# Learned estimates of DFT results for possibly hypothetical materials (not simulated directly)

- TaC (100)/single-layer PtS2 junction: ML-r2SCAN+rVV10 with HSE06 band edges (remark: this method failed a lab check) Schottky barrier to the conduction band 0.75 eV
- Co (0001)/single-layer GeSe junction: ML-r2SCAN+rVV10 with HSE06 band edges (remark: this method failed a lab check) Schottky barrier to the conduction band 0.98 eV
- ZrSiS/single-layer phosphorene junction: ML-r2SCAN+rVV10 with HSE06 band edges (remark: this method failed a lab check) Schottky barrier to the conduction band 0.85 eV
- Pt3Sn (111)/single-layer antimonene junction: ML-r2SCAN+rVV10 with HSE06 band edges (remark: this method failed a lab check) Schottky barrier to the conduction band 0.82 eV
- Ru (10-11)/single-layer GaS junction: ML-r2SCAN+rVV10 with HSE06 band edges (remark: this method failed a lab check) Schottky barrier to the conduction band 0.87 eV
- Re (0001)/single-layer GaS junction: ML-r2SCAN+rVV10 with HSE06 band edges (remark: this method failed a lab check) Schottky barrier to the conduction band 0.67 eV
- Pt (110)/single-layer WSe2 junction: ML-r2SCAN+rVV10 with HSE06 band edges (remark: this method failed a lab check) Schottky barrier to the conduction band 1.02 eV
- Hf (0001)/single-layer α-In2Se3 (tetrahedral In down) junction: ML-r2SCAN+rVV10 with HSE06 band edges (remark: this method failed a lab check) Schottky barrier to the conduction band 0.55 eV
- monolayer PbI2 on In(101): ML-r2SCAN+rVV10 with HSE06 band edges (remark: this method failed a lab check) Schottky barrier to the conduction band -0.26 eV
- TiS2/single-layer WSe2 junction: ML-r2SCAN+rVV10 with HSE06 band edges (remark: this method failed a lab check) Schottky barrier to the conduction band 1.91 eV
- Re (10-10)/single-layer WSi2N4 junction: ML-r2SCAN+rVV10 with HSE06 band edges (remark: this method failed a lab check) Schottky barrier to the conduction band 0.76 eV
- Sc (0001)/single-layer ZrS3 junction: ML-r2SCAN+rVV10 with HSE06 band edges (remark: this method failed a lab check) Schottky barrier to the conduction band -0.07 eV
- Ti2CCl2/single-layer WSe2 junction: ML-r2SCAN+rVV10 with HSE06 band edges (remark: this method failed a lab check) Schottky barrier to the conduction band 1.25 eV
- monolayer MoSi2N4 on NbS2: ML-r2SCAN+rVV10 with HSE06 band edges (remark: this method failed a lab check) Schottky barrier to the conduction band 2.00 eV
- Sb (01-12)/single-layer WS2 junction: ML-r2SCAN+rVV10 with HSE06 band edges (remark: this method failed a lab check) Schottky barrier to the conduction band 0.52 eV
- Al (110)/single-layer WSSe (S side down) junction: ML-r2SCAN+rVV10 with HSE06 band edges (remark: this method failed a lab check) Schottky barrier to the conduction band 0.31 eV
- IrO2 (110)/single-layer Bi2Se3 junction: ML-r2SCAN+rVV10 with HSE06 band edges (remark: this method failed a lab check) Schottky barrier to the conduction band -0.23 eV
- NiAl (110)/single-layer arsenene junction: ML-r2SCAN+rVV10 with HSE06 band edges (remark: this method failed a lab check) Schottky barrier to the conduction band 0.66 eV
- PdBi2/single-layer ZrS3 junction: ML-r2SCAN+rVV10 with HSE06 band edges (remark: this method failed a lab check) Schottky barrier to the conduction band 0.06 eV
- Zr (0001)/single-layer ZrSe2 junction: ML-r2SCAN+rVV10 with HSE06 band edges (remark: this method failed a lab check) Schottky barrier to the conduction band 0.32 eV
- monolayer WSSe (Se side down) on TiN(100): ML-r2SCAN+rVV10 with HSE06 band edges (remark: this method failed a lab check) Schottky barrier to the conduction band 0.27 eV
- Hf (0001)/single-layer MoSe2 junction: ML-r2SCAN+rVV10 with HSE06 band edges (remark: this method failed a lab check) Schottky barrier to the conduction band 0.76 eV
- Hf (0001)/single-layer HfSe2 junction: ML-r2SCAN+rVV10 with HSE06 band edges (remark: this method failed a lab check) Schottky barrier to the conduction band 0.22 eV
- Cd (0001)/single-layer Sb2Te3 junction: ML-r2SCAN+rVV10 with HSE06 band edges (remark: this method failed a lab check) Schottky barrier to the conduction band -0.31 eV
- VTe2/single-layer BiOBr junction: ML-r2SCAN+rVV10 with HSE06 band edges (remark: this method failed a lab check) Schottky barrier to the conduction band -0.01 eV
- TaSe2/single-layer SnS2 junction: ML-r2SCAN+rVV10 with HSE06 band edges (remark: this method failed a lab check) Schottky barrier to the conduction band 0.65 eV
- Ni (111)/single-layer WSSe (Se side down) junction: ML-r2SCAN+rVV10 with HSE06 band edges (remark: this method failed a lab check) Schottky barrier to the conduction band 0.95 eV
- Ni (111)/single-layer PdSe2 junction: ML-r2SCAN+rVV10 with HSE06 band edges (remark: this method failed a lab check) Schottky barrier to the conduction band 1.03 eV
- monolayer WSSe (Se side down) on Os(0001): ML-r2SCAN+rVV10 with HSE06 band edges (remark: this method failed a lab check) Schottky barrier to the conduction band 0.96 eV
- monolayer Bi2Se3 on Cu(100): ML-r2SCAN+rVV10 with HSE06 band edges (remark: this method failed a lab check) Schottky barrier to the conduction band -0.80 eV
- Sb (01-12)/single-layer α-In2Se3 (octahedral In down) junction: ML-r2SCAN+rVV10 with HSE06 band edges (remark: this method failed a lab check) Schottky barrier to the conduction band -0.41 eV
- Cu (100)/single-layer GeSe junction: ML-r2SCAN+rVV10 with HSE06 band edges (remark: this method failed a lab check) Schottky barrier to the conduction band 0.81 eV